{"formula": "Cr2 Mn1 Te6 V1 (21̄1̄2)", "sg": "P3̄1c, no. 163", "xc": "ML-r²SCAN", "specific surface energy [J/m2]": 0.5}